# Properties predicted by machine learning for materials that may not exist (not calculations)

Within ML-r2SCAN meta-GGA, CoGe15Si8O56 (R3) is found to have an estimated band-gap energy of 0.98 eV.
Within ML-HSE06 hybrid DFT, Y3PaO7 (No. 20) (remark: without LO-TO splitting) is found to have a highest optical phonon frequency at Γ of 775 1/cm.
Within ML-HSE06 hybrid DFT, a (110)-oriented FeSc2Se4 surface (No. 227) (from the bulk band edges) is found to have an ionization energy of 5.90 eV.
Within ML-r2SCAN meta-GGA, a neutral vacant Si site (VSi) in Ba5Si3 (No. 130) (at the Si-rich extreme) is found to have an E_form of 1.38 eV.
A Ta-on-Ag antisite defect (TaAg) in Rb2AgTaS4 (No. 70) was studied in ML-r2SCAN+rVV10 with HSE06 band edges (remark: further charges may be stable), where its trap level E_t − E_v (0/-1) equals 3.23 eV.
the interface between Nb2Se and β-Ga2O3(100) was studied in ML-r2SCAN with HSE06 band edges (remark: this method failed a lab check), where its electron barrier height equals 0.33 eV.
Bi6NiN5 (No. 139) was studied in ML-r2SCAN meta-GGA, where its plasma frequency equals 4.00 eV.
amorphous GeAsTeSe (atomic ratio Ge:As:Te:Se = 15:31:19:35) was studied in ML-r2SCAN meta-GGA (remark: a learned potential made the glass), where its low-frequency dielectric constant equals 13.2.
Within ML-r2SCAN with HSE06 band edges, the interface between ScAu and 3C-SiC(001) (remark: this method failed a lab check) is found to have an electron barrier height of 0.32 eV.
the interface between HfSn and AlGaAs2(001) was studied in ML-r2SCAN with HSE06 band edges (remark: this method failed a lab check), where its electron barrier height equals 0.81 eV.
Within ML-r2SCAN+rVV10, double-layer Mn2NiSe4 (remark: this method failed a lab check) is found to have a separation energy per unit area of 0.471 J m⁻².
Within ML-r2SCAN+rVV10, the (100) surface of Ca2OSe (Fd-3m) is found to have an ionization energy of 4.39 eV.
TaPd2Au2 (No. 12) was studied in ML-r2SCAN meta-GGA, where its ΔH_f equals -0.31 eV atom⁻¹.
In0.875Ga0.125As/In0.125Ga0.875As0.3125Sb0.6875 on InAs0.6875P0.3125(110) was studied in ML-HSE06 + spin-orbit coupling (remark: this method failed a lab check), where its E_v(In0.875Ga0.125As) - E_v(In0.125Ga0.875As0.3125Sb0.6875) equals -0.49 eV.
Within ML-r2SCAN+rVV10 with HSE06 band edges, VB2(10-11) on a GaP(110) substrate (remark: this method failed a lab check) is found to have an electron barrier height of 0.94 eV.
Within ML-r2SCAN meta-GGA, the (221) surface of Nb6RhZr (Pm-3) is found to have a work function φ of 3.71 eV.
Within ML-DD-RSH-CAM, a N dopant on a Se site (NSe) in PtSnSe (No. 29) (remark: further charges may be stable) is found to have a trap level E_t − E_v (+1/0) of 0.07 eV.
Y2FePdC (No. 123) was studied in ML-r2SCAN meta-GGA, where its electrical resistivity at 300 K equals 28.5 μΩ cm.
amorphous Hf61Ba24Ti15 oxide was studied in ML-r2SCAN+rVV10 (remark: a learned potential made the glass), where its ρ equals 7.39 g cm⁻³.
the Hg0.3125Zn0.6875Se0.5625Te0.4375/AlSb interface, pseudomorphic on AlP0.25Sb0.75(001) was studied in ML-HSE06 + spin-orbit coupling (remark: this method failed a lab check), where its E_c(AlSb) - E_c(Hg0.3125Zn0.6875Se0.5625Te0.4375) equals 0.81 eV.
Within ML-r2SCAN+rVV10, a (221)-oriented Li7MgCu4Ge3Si surface (No. 215) is found to have a specific surface energy of 1.15 J m⁻².
amorphous GaGeTeSe (atomic ratio Ga:Ge:Te:Se = 10:27:21:42) was studied in ML-r2SCAN+D3 (remark: a learned potential made the glass), where its E_form equals -0.19 eV atom⁻¹.
the LaScO3/K0.5Na0.5Ta0.25Nb0.75O3 interface, pseudomorphic on PbZr0.25Hf0.75O3(001) was studied in an ML model of a dielectric-dependent hybrid + spin-orbit coupling (remark: this method failed a lab check), where its E_v(LaScO3) - E_v(K0.5Na0.5Ta0.25Nb0.75O3) equals -0.30 eV.
Within an ML model of the study of a defect (r2SCAN, against HSE06's band edges), Mg on Cu's site in CaYCuHgO4 (P2/m) (remark: further charges may be stable) is found to have an energy of formation of the defect with the Fermi energy at the gap centre, in the growth limit that favours it of 2.38 eV.